Surrogate-model predictions

formula, method, remark, work of separation [J/m²]
RuAl(110) on YAlO3(001) (orthorhombic perovskite structure), estimated r2SCAN+rVV10, this method failed a lab check: a work of adhesion's change between two substrates, 1.74
Ibam SiSe2(110)/C2/c MgGeO3(110) interface, estimated r2SCAN+rVV10, -, 0.29
Fd-3m LuIr2(110)/Fm-3m Pb(111) interface, estimated r2SCAN+rVV10, -, 2.66
I4/m Nb5Se4(110)/Im-3m Li(110) interface, estimated r2SCAN+rVV10, -, 1.26
Fm-3m NdS(100)/Im-3m Li(100) interface, estimated r2SCAN+rVV10, -, 0.84
F-43m ZnTe(100) on F-43m GaN(110), estimated r2SCAN+rVV10, -, 1
Pnma NiGe(101) on P2/c LuTaO4(010), estimated r2SCAN+rVV10, this method failed a lab check: work of separation, 0.9
Pm-3m HoTl(110) on Pbcn W2C(010), estimated r2SCAN+rVV10, -, 3.66
P-31m Ta2N(0001)/Imm2 Cu2GeTe3(121) interface, estimated r2SCAN+rVV10, -, 3.26
Pm-3m PrCd(111) on Fm-3m SrCl2(111), estimated r2SCAN+rVV10, this method failed a lab check: work of separation, 0.32
C2/m BaBiO3(001)/P63/mmc LiO(0001) interface, estimated r2SCAN+rVV10, -, 1.24
P-6m2 MoP(10-11)/P6422 TaSi2(10-10) interface, estimated r2SCAN+rVV10, -, 3.28
P6/mmm TaB2(0001)/I4/mcm V5Si3(101) interface, estimated r2SCAN+rVV10, -, 5.02
Fm-3m Pd(100)/I-42d CuInSe2(103) interface, estimated r2SCAN+rVV10, this method failed a lab check: work of separation, 2.4
P6322 Ni3N(0001)/P63/mmc AlTi4N3(0001) interface, estimated r2SCAN+rVV10, -, 6.13
Pnma CaTiO3(100)/Fm-3m Cs2ZrCl6(110) interface, estimated r2SCAN+rVV10, -, 0.41
P6/mmm ThIr5(0001)/Pm-3m TbHg(111) interface, estimated r2SCAN+rVV10, -, 4.72
R-3c LaAlO3(10-14)/Pnma LaGaO3(100) interface, estimated r2SCAN+rVV10, -, 3.45
P4/nmm CaHCl(001)/P-421m BaTe3(001) interface, estimated r2SCAN+rVV10, -, 0.22
C2/c CaGa4O7(20-1)/Pnma GeS(100) interface, estimated r2SCAN+rVV10, -, 1.1
Pnnm RuSb2(110)/P-43m Cu3TaS4(110) interface, estimated r2SCAN+rVV10, -, 0.78
P42/mnm TiO2(101) on Fm-3m SrSe(100), estimated r2SCAN+rVV10, -, 0.87
P6/mmm NbB2(0001)/Fd-3m YIr2(100) interface, estimated r2SCAN+rVV10, -, 4.86
R-3m Pt2Te3(0001)/P42/mmc PtS(101) interface, estimated r2SCAN+rVV10, this method failed a lab check: work of separation, 0.6
F-43m ScNiBi(100) on Fm-3m GeTe(110), estimated r2SCAN+rVV10, -, 1.44
Ga(010)/ilmenite-type MgTiO3(0001) stack, estimated r2SCAN+rVV10, this method failed a lab check: a work of adhesion's change between two substrates, 0.69
Fm-3m Ag(110)/Pm-3m YB6(110) interface, estimated r2SCAN+rVV10, -, 2.16
Pm-3n Nb3Te(110)/I-42d CuGaS2(110) interface, estimated r2SCAN+rVV10, this method failed a lab check: work of separation, 3.08
Ni(001)/Fe2P-type Pd2Si(0001) stack, estimated r2SCAN+rVV10, "this method has passed no lab check, and failed one on pairs that react", 3.52
Pt3Sn(111)/Si-ended 312 MAX-type Ti3SiC2(0001) stack, estimated r2SCAN+rVV10, "this method has passed no lab check, and failed one on pairs that react", 3.66
P-3m1 La2O3(0001) on F-43m GaAs(110), estimated r2SCAN+rVV10, -, 0.83
Pm-3m LiTl(110)/Fd-3m LaRh2(111) interface, estimated r2SCAN+rVV10, -, 2.01